Surrogate-model predictions

ML-r²SCAN+rVV10 run on PdCu3 (100) [Pm-3m] on top of As2Te3 (001) [C2/m] (remark: this method failed a lab check: work of separation) finished: W_sep = 1.7 J m⁻²
ML-r²SCAN+rVV10 run on CoAl(110) on Nb2C(01−12) (anti-CdI2 structure) (remark: this method has passed no lab check, and failed one on pairs that react) finished: W_sep = 3.3 J m⁻²
ML-r²SCAN+rVV10 run on YbPd (111) [Pm-3m] on top of RbTmO2 (10-11) [R-3m] (remark: this method failed a lab check: work of separation) finished: W_sep = 1.1 J m⁻²
ML-r²SCAN+rVV10 run on CoPt (001) [P4/mmm] on top of Pm (0001) [P63/mmc] finished: W_sep = 4.4 J m⁻²